## Ta3TiTe6Se2 in P21/m
ML-HSE06 hybrid DFT results
estimated band gap: 0.00 eV

## non-crystalline SiAlTaON (24.6 at.% Si, 5.2 at.% Al, 4.9 at.% Ta, 57.5 at.% O and 7.8 at.% N)
ML-r2SCAN meta-GGA results
remark: a learned potential made the glass
estimated gap with tail states: 3.04 eV